These calculated values have been blurred a little, so none is exact

monoclinic HfO2 (P21/c), Nb_Hf-Si_Hf pair by approximate HSE06 -> binding energy (positive if they attract) (between neutral defects) 0.42 eV